# Output of a DFT surrogate for known or invented materials (not simulated directly)

Calculations on CrMoPtRh (Pmmm, No. 47) with ML-r²SCAN yield an imaginary part of the dielectric constant at a wavelength of 633 nm of 43.9.
With ML-r²SCAN, we obtain for TiZn6 (R-3m) an imaginary part of the dielectric constant at a wavelength of 633 nm of 17.0.